# A fitted model's guesses (not first-principles results)

compound  method  remark  result
amorphous As30Sb41Se29  ML-HSE06  a learned potential made the glass  estimated E<sub>g</sub> (without band tails) 1.44 eV
a-SrSiTiScO<sub>x</sub> (Sr:Si:Ti:Sc = 40:36:16:8)  ML-r2SCAN  a learned potential made the glass  estimated band gap (tail states included) 3.62 eV
a-Ga–As–Sb–S (5 at.% Ga, 22 at.% As, 9 at.% Sb and 64 at.% S)  ML-r2SCAN+D3  a learned potential made the glass  estimated E<sub>g</sub> (without band tails) 1.86 eV
a-Ge–Si–Sb–Se–S (16 at.% Ge, 12 at.% Si, 7 at.% Sb, 40 at.% Se and 25 at.% S)  ML-r2SCAN+D3  a learned potential made the glass  estimated E<sub>g</sub> (without band tails) 2.03 eV
a-MgAlGeO<sub>x</sub> (Mg:Al:Ge = 68:17:15)  ML-r2SCAN  a learned potential made the glass  estimated band gap (tail states included) 3.49 eV
a-Al-Ta-Mg-O-N (cation ratio Al:Ta:Mg = 84:9:7, N/(N+O) = 0.09)  ML-r2SCAN  a learned potential made the glass  estimated band gap (tail states included) 3.49 eV
amorphous Y55Se45 oxide  ML-HSE06  a learned potential made the glass  estimated band gap (tail states included) 4.64 eV
amorphous Al54As46 oxynitride with 22% N  ML-r2SCAN  a learned potential made the glass  estimated band gap (tail states included) 2.90 eV
a-Mg–Ge–Si–S (9 at.% Mg, 7 at.% Ge, 31 at.% Si and 53 at.% S)  ML-HSE06  a learned potential made the glass  estimated E<sub>g</sub> (without band tails) 2.97 eV
a-Ga–Si–Se–S (5 at.% Ga, 30 at.% Si, 47 at.% Se and 18 at.% S)  ML-HSE06  a learned potential made the glass  estimated E<sub>g</sub> (without band tails) 2.96 eV
amorphous As18Al17Te65  ML-HSE06  a learned potential made the glass  estimated E<sub>g</sub> (without band tails) 1.45 eV
a-Ga–Ge (33 at.% Ga and 67 at.% Ge)  ML-r2SCAN+D3  a learned potential made the glass  estimated E<sub>g</sub> (without band tails) 1.50 eV
a-Ge–As–Te–Se (11 at.% Ge, 11 at.% As, 39 at.% Te and 39 at.% Se)  ML-HSE06  a learned potential made the glass  estimated E<sub>g</sub> (without band tails) 1.68 eV
a-Si–Te–Se (15 at.% Si, 25 at.% Te and 60 at.% Se)  ML-HSE06  a learned potential made the glass  estimated E<sub>g</sub> (without band tails) 1.92 eV
a-Te-Al-O-N (cation ratio Te:Al = 79:21, N/(N+O) = 0.18)  ML-r2SCAN  a learned potential made the glass  estimated band gap (tail states included) 2.09 eV
amorphous As65Te35  ML-HSE06  a learned potential made the glass  estimated E<sub>g</sub> (without band tails) 1.41 eV
a-Ga–Ge–Te–Se (19 at.% Ga, 26 at.% Ge, 36 at.% Te and 19 at.% Se)  ML-r2SCAN+D3  a learned potential made the glass  estimated E<sub>g</sub> (without band tails) 1.26 eV
amorphous Si82Al11Ta7 oxide  ML-r2SCAN  a learned potential made the glass  estimated band gap (tail states included) 4.26 eV
a-AlScTiSiO<sub>x</sub> (Al:Sc:Ti:Si = 57:29:8:6)  ML-HSE06  a learned potential made the glass  estimated band gap (tail states included) 4.69 eV
a-Si–As–Se (42 at.% Si, 17 at.% As and 41 at.% Se)  ML-r2SCAN+D3  a learned potential made the glass  estimated E<sub>g</sub> (without band tails) 1.89 eV
a-Ge–Si–Te–S (27 at.% Ge, 7 at.% Si, 11 at.% Te and 55 at.% S)  ML-HSE06  a learned potential made the glass  estimated E<sub>g</sub> (without band tails) 2.38 eV
amorphous Sr58Si35Ti7 oxynitride with 30% N  ML-HSE06  a learned potential made the glass  estimated band gap (tail states included) 3.43 eV
a-Ga–As–Te–S (9 at.% Ga, 24 at.% As, 13 at.% Te and 54 at.% S)  ML-HSE06  a learned potential made the glass  estimated E<sub>g</sub> (without band tails) 1.97 eV
amorphous Al58Si42 oxynitride with 29% N  ML-r2SCAN  a learned potential made the glass  estimated band gap (tail states included) 3.45 eV